compound  functional  remark  static dielectric constant
amorphous Si72B23Al3Ca2 oxide  ML-r²SCAN  a learned potential made the glass  3.92